| compound | space group | theory | hole mass [m0] |
|---|---|---|---|
| PbSe$_2$Cl$_8$ | I422 | ML-r2SCAN+rVV10 | 3.4 |
| CoSiSe | P2$_1$ | ML-r2SCAN | 1.03 |
| KCuF$_3$ | I4/mcm | ML-r2SCAN | 3.14 |
| Sr$_2$CaMoO$_6$ | Fm$\bar{3}$m | ML-r2SCAN | 2.36 |
| CuTcO$_4$Cl | P$\bar{1}$ | ML-r2SCAN+U+rVV10 | 7.5 |
| Ta$_2$WMo$_2$O$_{14}$ | P1 | ML-r2SCAN+rVV10 | 4.3 |
| Ra$_2$V$_3$HP$_6$O$_{22}$ | P$\bar{1}$ | ML-r2SCAN+U | 16.2 |
| Na3AmCl6 | R3 | ML-r2SCAN+rVV10 | 17.6 |
| K$_2$ThS$_3$ | C2/m | ML-r2SCAN | 3.8 |
| Cs2UCl5F | Cm, #8 | ML-r2SCAN+rVV10 | 34 |
| Cs$_2$RuBr$_2$Cl$_4$ | I4/mmm | ML-r2SCAN+rVV10 | 3.9 |
| SrLiRhF$_6$ | P312 | ML-r2SCAN | 30.0 |